1. CsRaSbTePb2S5 in #7: ML-r2SCAN+rVV10 compression modulus 25.7 GPa
2. RuTaO3 in #9: ML-DFT-r2SCAN compression modulus 203 GPa
3. Na5Ca2Mg3S5F5 in P-1: ML-DFT-r2SCAN compression modulus 54 GPa
4. Rh4Mg3Ge in P4/mmm: ML-DFT-r2SCAN compression modulus 157 GPa
5. Rh4TaYB4 in #123: ML-DFT-r2SCAN compression modulus 234 GPa
6. Mo3SiC2 in #194: ML-DFT-r2SCAN compression modulus 272 GPa
7. BeSiP2 in C2: ML-DFT-r2SCAN compression modulus 99 GPa
8. Be2BPN4 in #31: ML-DFT-r2SCAN compression modulus 269 GPa
9. Sr4Cr3P4 in #160: ML-DFT-r2SCAN compression modulus 46.8 GPa
10. Cu3Ni2SbPd10 in P3: ML-DFT-r2SCAN compression modulus 171 GPa
11. K2Be3H6PdRu in #160: ML-r2SCAN+rVV10 compression modulus 43.5 GPa
12. ordered CaSnSb0.5P1.5 in #5: ML-DFT-r2SCAN compression modulus 42.9 GPa
13. Ti2Ge6Pd24Rh in #160: ML-DFT-r2SCAN compression modulus 180 GPa
14. CuNaCO3 in #73: ML-DFT-r2SCAN compression modulus 53 GPa
15. K3PrGa2O6 in C2/m: ML-DFT-r2SCAN compression modulus 88 GPa
16. Sn13Mg4La3 in #223: ML-DFT-r2SCAN compression modulus 51.5 GPa